TiO<sub>2</sub>(100) (rutile type)/Mg(0001) interface / ML-r²SCAN+rVV10 (remark: this method failed a lab check) / ideal work of separation: 1.27 J m-2
Au(111) on V-ended V2AlC(0001) (211 MAX structure) / ML-r²SCAN+rVV10 (remark: this method failed a lab check) / ideal work of separation: 4.22 J m-2
Cd(0001) on Y2Si2O7(110) (thortveitite structure) / ML-r²SCAN+rVV10 (remark: this method failed a lab check) / ideal work of separation: 0.55 J m-2
molybdenum disilicide-structured MoSi<sub>2</sub>(110)/In(101) interface / ML-r²SCAN+rVV10 (remark: this method failed a lab check) / ideal work of separation: 1.75 J m-2
Y(0001) on TaN-ended Ta2N(−12−11) (ε-Fe2N structure) / ML-r²SCAN+rVV10 (remark: this method failed a lab check) / ideal work of separation: 3.17 J m-2
Fe2P-structured Pd<sub>2</sub>Si(10−11)/Na(110) interface / ML-r²SCAN+rVV10 (remark: this method failed a lab check) / ideal work of separation: 1.50 J m-2
CoAl(110) on BaO(110) (rock salt structure) / ML-r²SCAN+rVV10 (remark: this method failed a lab check) / ideal work of separation: 1.30 J m-2
W(110) on TeO2(101) (paratellurite structure) / ML-r²SCAN+rVV10 (remark: this method failed a lab check) / ideal work of separation: 2.99 J m-2
cubic perovskite-structured SrMoO<sub>3</sub>(110)/Al(001) interface / ML-r²SCAN+rVV10 (remark: this method failed a lab check) / ideal work of separation: 1.86 J m-2
Y-terminated aluminium diboride-structured YB<sub>2</sub>(11−21)/Ag(001) interface / ML-r²SCAN+rVV10 (remark: this method failed a lab check) / ideal work of separation: 1.94 J m-2
anti-rutile-structured Ti<sub>2</sub>N(101)/Os(0001) interface / ML-r²SCAN+rVV10 (remark: this method failed a lab check) / ideal work of separation: 3.99 J m-2
delafossite-structured PtCoO<sub>2</sub>(01−12)/Li(110) interface / ML-r²SCAN+rVV10 (remark: this method failed a lab check) / ideal work of separation: 2.94 J m-2
Ti-terminated tetragonal perovskite-structured PbTiO<sub>3</sub>(100)/Ca(111) interface / ML-r²SCAN+rVV10 (remark: this method failed a lab check) / ideal work of separation: 2.18 J m-2
SiO<sub>2</sub>(0001) (quartz type)/Sc(0001) interface / ML-r²SCAN+rVV10 (remark: this method failed a lab check) / ideal work of separation: 0.43 J m-2
B-type pentoxide-structured Ta<sub>2</sub>O<sub>5</sub>(111)/Mo(110) interface / ML-r²SCAN+rVV10 (remark: this method failed a lab check) / ideal work of separation: 1.87 J m-2
M′-fergusonite-structured YTaO<sub>4</sub>(−111)/CuAu(101) interface / ML-r²SCAN+rVV10 (remark: this method failed a lab check) / ideal work of separation: 0.73 J m-2
rock salt-structured TiC(001)/Pt(111) interface / ML-r²SCAN+rVV10 (remark: this method failed a lab check) / ideal work of separation: 3.34 J m-2
rock salt-structured NaCl(001)/Au(111) interface / ML-r²SCAN+rVV10 (remark: this method failed a lab check) / ideal work of separation: 0.41 J m-2
TiSi<sub>2</sub>(001) (C49 type)/Ni(111) interface / ML-r²SCAN+rVV10 (remark: this method failed a lab check) / ideal work of separation: 4.33 J m-2
Nb(110) on Y-ended YB2(11−21) (aluminium diboride structure) / ML-r²SCAN+rVV10 (remark: this method failed a lab check) / ideal work of separation: 2.94 J m-2
Nb(110) on MoSi-ended Mo3Si(001) (A15 structure) / ML-r²SCAN+rVV10 (remark: this method failed a lab check) / ideal work of separation: 4.47 J m-2
rock salt-structured LiF(001)/Sn(100) interface / ML-r²SCAN+rVV10 (remark: this method failed a lab check) / ideal work of separation: 0.26 J m-2
rutile-structured SnO<sub>2</sub>(100)/W(110) interface / ML-r²SCAN+rVV10 (remark: this method failed a lab check) / ideal work of separation: 3.65 J m-2
baryte-structured BaSO<sub>4</sub>(001)/Mo(110) interface / ML-r²SCAN+rVV10 (remark: this method failed a lab check) / ideal work of separation: 0.62 J m-2
BN(0001) (layered boron nitride type)/Cu<sub>3</sub>Au(111) interface / ML-r²SCAN+rVV10 (remark: this method failed a lab check) / ideal work of separation: 0.44 J m-2
Si-terminated FeSi-structured CoSi(111)/CuPd(110) interface / ML-r²SCAN+rVV10 (remark: this method failed a lab check) / ideal work of separation: 3.49 J m-2
Ni(001) on ZrC(001) (rock salt structure) / ML-r²SCAN+rVV10 (remark: this method failed a lab check) / ideal work of separation: 3.31 J m-2
Fe(110) on Y2Si2O7(110) (thortveitite structure) / ML-r²SCAN+rVV10 (remark: this method failed a lab check) / ideal work of separation: 1.27 J m-2
orthorhombic perovskite-structured LaScO<sub>3</sub>(100)/Bi(0001) interface / ML-r²SCAN+rVV10 (remark: this method failed a lab check) / ideal work of separation: 0.40 J m-2
rhenium trioxide-structured ReO<sub>3</sub>(110)/AgMg(110) interface / ML-r²SCAN+rVV10 (remark: this method failed a lab check) / ideal work of separation: 1.84 J m-2
antifluorite-structured Li<sub>2</sub>O(111)/Cu(001) interface / ML-r²SCAN+rVV10 (remark: this method failed a lab check) / ideal work of separation: 0.67 J m-2